Estimates from a network trained on simulations for possibly hypothetical materials

With ML-r²SCAN+rVV10 shifted to the HSE06 gap, we obtain for C18H24W2O10S2 [P6_3mc] an index of refraction at 589 nm of 1.89.

Calculations on Sn8H16LiNO [P-1] with ML-r²SCAN+rVV10 shifted to the HSE06 gap yield an index of refraction at 589 nm of 2.76.

With ML-r²SCAN shifted to the HSE06 gap, we obtain for Zr3Ag2Tl2S8 [C2/m] an index of refraction at 589 nm of 3.32.

Calculations on ScNiSr2O5 [Cc] with ML-r²SCAN+U shifted to the HSE06 gap yield an index of refraction at 589 nm of 2.33.

Calculations on Cu3Li2RbAs2 [R-3m] with ML-r²SCAN shifted to the HSE06 gap yield an index of refraction at 589 nm of 3.87.

Calculations on FCl [Cmcm] with ML-r²SCAN+rVV10 shifted to the HSE06 gap yield an index of refraction at 589 nm of 1.82.

With ML-r²SCAN+rVV10 shifted to the HSE06 gap, we obtain for Pt2MgS4 [C2/m] an index of refraction at 589 nm of 4.12.

Calculations on Hf3H5B13O2 [C2/c] with ML-r²SCAN+rVV10 shifted to the HSE06 gap yield an index of refraction at 589 nm of 3.08.